{"formula": "Na6ReO12 (21-34)", "sg": "R-3, no. 148", "case": "from the bulk band edges", "xc": "ML-HSE06", "ionization potential (IP) [eV]": 5.86}
{"formula": "RbKSc2S4", "sg": "P-6m2", "case": "(10-10) surface, from the bulk band edges", "xc": "ML-HSE06", "ionization potential (IP) [eV]": 5.02}
{"formula": "Ba2GaO3F", "sg": "P4/nmm", "case": "(100) surface, from the bulk band edges", "xc": "ML-r2SCAN", "ionization potential (IP) [eV]": 3.81}
{"formula": "CaSc2MoO6 (32-3)", "sg": "P1, no. 1", "case": "from the bulk band edges", "xc": "ML-r2SCAN+U", "ionization potential (IP) [eV]": 4.55}
{"formula": "LiCl (110)", "sg": "F-43m, no. 216", "case": "from the bulk band edges", "xc": "ML-r2SCAN", "ionization potential (IP) [eV]": 8.02}
{"formula": "TiSnTeSe3S3", "sg": "Ima2", "case": "(101) surface, from the bulk band edges", "xc": "ML-r2SCAN+rVV10", "ionization potential (IP) [eV]": 5.73}
{"formula": "LiV2O5", "sg": "I-4", "case": "(001) surface, from the bulk band edges", "xc": "ML-r2SCAN", "ionization potential (IP) [eV]": 5.51}
{"formula": "SrSn4O10 (131)", "sg": "Cmm2, no. 35", "case": "from the bulk band edges", "xc": "ML-r2SCAN+U", "ionization potential (IP) [eV]": 7.04}
{"formula": "Zr2Ti3Nb4Si3O26 (100)", "sg": "P1, no. 1", "case": "from the bulk band edges", "xc": "ML-HSE06", "ionization potential (IP) [eV]": 8.65}
{"formula": "MnTiCl6 (21-31)", "sg": "R-3, no. 148", "case": "from the bulk band edges", "xc": "ML-r2SCAN+U", "ionization potential (IP) [eV]": 7.31}
{"formula": "YSeH", "sg": "P21/m", "case": "(100) surface, from the bulk band edges", "xc": "ML-r2SCAN", "ionization potential (IP) [eV]": 5.35}
{"formula": "Cr4Cd6Hg3Se4S11", "sg": "I-4m2", "case": "(1110) surface, from the bulk band edges", "xc": "ML-HSE06", "ionization potential (IP) [eV]": 6.11}
{"formula": "CaAl4O7 (201)", "sg": "Cmcm, no. 63", "case": "from the bulk band edges", "xc": "ML-r2SCAN", "ionization potential (IP) [eV]": 7.22}
{"formula": "Cs3CuSn4 (010)", "sg": "Pmmn, no. 59", "case": "from the bulk band edges", "xc": "ML-HSE06", "ionization potential (IP) [eV]": 2.18}
{"formula": "Ba2Ga2O5 (110)", "sg": "Imma, no. 74", "case": "from the bulk band edges", "xc": "ML-r2SCAN", "ionization potential (IP) [eV]": 3.93}
{"formula": "In3AlP4 (100)", "sg": "P-43m, no. 215", "case": "from the bulk band edges", "xc": "ML-r2SCAN+rVV10", "ionization potential (IP) [eV]": 5.05}
{"formula": "Cs4PoS", "sg": "P4/mmm", "case": "(100) surface, from the bulk band edges", "xc": "ML-HSE06", "ionization potential (IP) [eV]": 2.89}
{"formula": "K3P (10-11)", "sg": "P6_3/mmc, no. 194", "case": "from the bulk band edges", "xc": "ML-HSE06", "ionization potential (IP) [eV]": 2.15}
{"formula": "RbK2In3O6 (10-11)", "sg": "P-3m1, no. 164", "case": "from the bulk band edges", "xc": "ML-HSE06", "ionization potential (IP) [eV]": 4.72}
{"formula": "Bi3HfGe5BO18", "sg": "P1", "case": "(011) surface, from the bulk band edges", "xc": "ML-r2SCAN", "ionization potential (IP) [eV]": 7.21}
{"formula": "BaCaB2O5 (001)", "sg": "P2_1/c, no. 14", "case": "from the bulk band edges", "xc": "ML-HSE06", "ionization potential (IP) [eV]": 6.30}
{"formula": "monoclinic double perovskite Sr2ScNbO6 (10-1)", "case": "from the bulk band edges", "xc": "ML-HSE06", "ionization potential (IP) [eV]": 7.22}
{"formula": "TaCrO4 (001)", "sg": "P2_1/c, no. 14", "case": "from the bulk band edges", "xc": "ML-r2SCAN+U", "ionization potential (IP) [eV]": 6.02}
{"formula": "MnCrGeF6 (010)", "sg": "Cc, no. 9", "case": "from the bulk band edges", "xc": "ML-r2SCAN+U", "ionization potential (IP) [eV]": 5.82}
{"formula": "BaBiAgSe3 (100)", "sg": "P2_1/m, no. 11", "case": "from the bulk band edges", "xc": "ML-HSE06", "ionization potential (IP) [eV]": 4.96}
{"formula": "RbCd4P3 (10-14)", "sg": "R-3m, no. 166", "case": "from the bulk band edges", "xc": "ML-r2SCAN", "ionization potential (IP) [eV]": 3.78}
{"formula": "K4U(AsO2)6 (10-11)", "sg": "R-3, no. 148", "case": "from the bulk band edges", "xc": "ML-HSE06", "ionization potential (IP) [eV]": 5.24}
{"formula": "DyZnIn3O7 (0001)", "sg": "R3m, no. 160", "case": "from the bulk band edges", "xc": "ML-r2SCAN", "remark": "4f levels left out", "ionization potential (IP) [eV]": 6.43}
{"formula": "PbCdF4 (104)", "sg": "P4/mmm, no. 123", "case": "from the bulk band edges", "xc": "ML-HSE06", "ionization potential (IP) [eV]": 7.92}
{"formula": "PdHf2O6 (101)", "sg": "P2_1/c, no. 14", "case": "from the bulk band edges", "xc": "ML-HSE06", "ionization potential (IP) [eV]": 8.04}
{"formula": "Cd4TeS3 (100)", "sg": "P-4m2, no. 115", "case": "from the bulk band edges", "xc": "ML-r2SCAN", "ionization potential (IP) [eV]": 5.68}
{"formula": "K2TcF6 (01-11)", "sg": "P-3m1, no. 164", "case": "from the bulk band edges", "xc": "ML-r2SCAN", "ionization potential (IP) [eV]": 6.91}